Estimates from a network trained on simulations for possibly hypothetical materials (not simulated directly):

Task: estimate the ML-r2SCAN result for CaPb31Se32 (Pm-3m).
Answer: static permittivity 170

Task: estimate the ML-r2SCAN+rVV10 result for C19H15N2P (P-1).
Answer: mean electron mass 6 m_e

Task: estimate the ML-r2SCAN result for a pair of Zr_Ta and Ta_Zr antisite defects in Zr₃TaSe₈ (P3̄m1) (charge: 0).
Answer: energy to exchange two nearby atoms 0.0 eV

Q: What does ML-HSE06+SOC give for the junction between Hg₀.₅Mg₀.₅Se₀.₁₂₅Te₀.₈₇₅ and cadmium telluride, (001) orientation, at the in-plane lattice constant of In₀.₈₁₂₅Ga₀.₁₈₇₅Sb (remark: this method failed a lab check)?
A: The electron barrier from the first layer into the second is 0.3 eV.

Q: What does ML-r2SCAN with HSE06 band edges give for ZrNi2Si2 on AlN(000-1) (remark: this method failed a lab check)?
A: The electron barrier is 2.2 eV.

Task: estimate the ML-r2SCAN result for glassy Co-Si-Y (13 at.% Si and 9 at.% Y, balance Co) (remark: a learned potential made the glass).
Answer: formation energy -0.1 eV/atom

Q: What does ML-r2SCAN give for ScAl (101) (Cmcm)?
A: The work function is 4.0 eV.

Task: estimate the ML-r2SCAN result for Sc₂AlN₃ (Pnma).
Answer: hole mass 0.7 m_e